A fitted model's guesses (not first-principles results)

According to ML-r2SCAN+rVV10 with HSE06 band edges, Ir2Si (100) [Pnma]/ScPO4 (110) [I4_1/amd] (remark: this method failed a lab check) has an n-type barrier height of 2.09 eV.
According to ML-r2SCAN+rVV10 with HSE06 band edges, the interface between Zn (0001) and corundum-structured Ga2O3 (0001) has an n-type barrier height of 1.34 eV.
At the ML-hybrid DFT (HSE06) level, the point defect C_P in P2O5 (P2_12_12_1, #19) (remark: further charges may be stable) shows a trap level E_t − E_v (−1/0) of 1.89 eV.
According to ML-hybrid DFT (HSE06), BiLa3O4Cl4 (Pmm2, #25) has a predicted VBM–CBM gap of 5.00 eV.
According to ML-r2SCAN+rVV10 with HSE06 band edges, NaBr (100) [Fm-3m] on top of CeO2 (110) [Fm-3m] has a ΔE_v (film relative to the substrate) of 0.35 eV.
According to ML-DFT (r2SCAN), Rb3Mg2H7 (rubidium magnesium hydride) (I4/mmm, #139) has a hole effective mass m_h* of 1.43 m_e.
At the ML-r2SCAN+rVV10 level, Cu3In5Ti3Te9S2 (Pmmm, #47) shows a predicted VBM–CBM gap of 0.00 eV.
According to ML-r2SCAN+rVV10, amorphous In42W38Ge13Si7 oxide (remark: a learned potential made the glass) has an energy of formation ΔE_f of -2.08 eV/atom.
According to ML-DFT (r2SCAN), the La-Y-Ir compound La2Y4Ir3 (P4/mmm, #123) has a ρ(300 K) of 94 μΩ·cm.
At the ML-DFT (r2SCAN) level, a (11-20) slab of AgZn18W17N36 (silver zinc tungsten nitride) (P-6m2, #187) shows a surface energy of 2.24 J/m2.
According to ML-DFT (r2SCAN), a (0 0 1) slab of ordered InAs0.5P0.5 (I-42d, #122) (from the bulk band edges) has a VBM depth below vacuum of 4.90 eV.
According to ML-DFT (r2SCAN), Li4ZnP6O18·6H2O (P-1, #2) has an incompressibility of 34.7 GPa.
At the ML-DFT (r2SCAN) level, the Sr-La-Pt compound SrLa4Pt4 (I4/m, #87) shows a formation energy of -1.06 eV/atom.
At the ML-DFT (r2SCAN) level, an AuLa gate electrode on a-HfO2 (remark: a learned potential made the glass) shows a work per unit area to separate the interface without relaxation of 2.73 J/m2.
At the ML-DFT (r2SCAN) level, Nb3Ga in contact with ZnO (000-1) shows an interfacial energy γ of -1.52 J/m2.
According to ML-DFT (r2SCAN), amorphous Sb13S21Se58Te8 (remark: a learned potential made the glass) has a static relative permittivity ε_r of 13.8.
At the ML-r2SCAN with HSE06 band edges level, Hf2Ni in contact with InP (110) (remark: this method failed a lab check) shows an n-type barrier height of 0.29 eV.
According to ML-DFT (r2SCAN), a Ti3Ca gate electrode on a-ZrO2 (remark: a learned potential made the glass) has a work per unit area to separate the interface without relaxation of 3.72 J/m2.
At the ML-DFT (r2SCAN) level, the (102) surface of TaPd9Sb2 (P4/mmm) shows an E_vac − E_F of 4.65 eV.
At the ML-DFT (r2SCAN) level, paired F-on-N and N-on-F antisites in Sn2NF (Fd-3m, #227) (charge: 0) shows an energy cost of swapping two nearby atoms of 0.97 eV.
At the ML-DFT (r2SCAN) level, thallium in hexagonal close-packed cobalt at 550 K shows an intergranular segregation free energy of -0.83 eV.
According to ML-r2SCAN+rVV10, InGdTeSe2 (C2/c, #15) (remark: without LO-TO splitting) has a top zone-centre optical mode of 213 cm-1.
At the ML-DFT (r2SCAN) level, a (1 1 1) slab of ordered Cd0.875Zn0.125O (F-43m, #216) shows a surface energy of 1.07 J/m2.
At the ML-r2SCAN+rVV10 level, amorphous Ti0.77P0.23O2.12 (remark: a learned potential made the glass) shows an energy of formation ΔE_f of -3.07 eV/atom.